A fitted model's guesses (not calculations).

Calculations on a (011) slab of LaMgGa10Ir2 in Pnma with ML-RPBE yield an adsorption energy of OH by RPBE of -0.99 eV.
Calculations on the Si(001)/WB interface with ML-r²SCAN yield an interface energy of 1.84 J/m².
With ML-r2SCAN with HSE06 band edges, we obtain for the Si(110)/La3In interface, with segregated Te (remark: this method failed a lab check) an electron barrier of 0.41 eV.
With ML-r2SCAN with HSE06 band edges, we obtain for the In_Ge defect in ZnGe2 in P43212 (optimal growth conditions for forming the defect) (remark: further charges may be stable) a formation energy with Fermi level in mid gap of 0.72 eV.
With an ML model of a dielectric-dependent hybrid + spin-orbit coupling, we obtain for the junction between SrTiO3 and PbSnO3, pseudomorphic on SrTiO3(001) (remark: this method failed a lab check) an electron barrier from the first layer into the second of 0.08 eV.
With ML-r2SCAN+U, we obtain for Ca2Mo3O8 in P63mc an electron effective mass of 10.4 electron masses.
With ML-r2SCAN+rVV10 with HSE06 band edges, we obtain for the Pna21 MgSiN2(010)/Fm-3m PbS(100) heterointerface, lattice match 2 a valence offset (film less substrate) of -1.80 eV.
With ML-r2SCAN+rVV10, we obtain for Si-doped La2O3 glass (7 cation % Si) (remark: a learned potential made the glass) a density of 6.07 g/cm³.
Calculations on TiCo3HgAs3 in C2/m with ML-r²SCAN yield a plasma frequency of 2.17 eV.
With ML-r²SCAN, we obtain for the CdZnTe2(001)/HfRh interface an interface energy of 0.48 J/m².
Calculations on Na-Al-O glass (cation ratio Na:Al = 57:43) with ML-r²SCAN (remark: a learned potential made the glass) yield a static dielectric constant of 7.6.
With ML-r²SCAN, we obtain for AgGa4Al3 in C2/m a plasma frequency of 8.71 eV.